{"compound": "CsIn7Cu24O48", "space_group": "P1", "method": "ML-hybrid DFT (HSE06)", "predicted bandgap energy [eV]": 1.4}
{"compound": "palladium diarsenide/α-Ga₂O₃(0001) interface", "method": "ML-r2SCAN with HSE06 band edges", "remark": "this method failed a lab check", "n-type barrier height [eV]": 2.0}
{"compound": "Ag2GeTe3", "space_group": "Imm2", "method": "ML-r2SCAN+rVV10", "shear modulus G [GPa]": 12}
{"compound": "CaFeO₂Cl", "space_group": "C2/m", "system": "oxygen vacancy hopping, ion charge: -2, path: the easiest", "method": "ML-r2SCAN+U on a learned potential's paths", "activation energy for migration [eV]": 0.7}
{"compound": "a-Nb₁₁Co₉B₁₅P₆₅", "method": "ML-DFT (r2SCAN)", "remark": "a learned potential made the glass; the modulus is about 15% above a fully relaxed glass's", "modulus of elasticity in tension [GPa]": 105}
{"compound": "Ac₆WO₁₂", "space_group": "R-3", "system": "(0001) surface", "method": "ML-DFT (r2SCAN)", "ionisation energy [eV]": 5.1}
{"compound": "La₄Sn₇Hg₄BiSbP₇", "space_group": "P4/mmm", "method": "ML-DFT (r2SCAN)", "plasma frequency [eV]": 3.9}
{"compound": "Nb₃Zn", "space_group": "P4/mmm", "method": "ML-DFT (r2SCAN)", "shear modulus G [GPa]": 46}